{"compound": "Ta9Zn2", "space_group": "No. 2", "method": "ML-r²SCAN", "ε_2^inter(1.25 eV)": 39.8}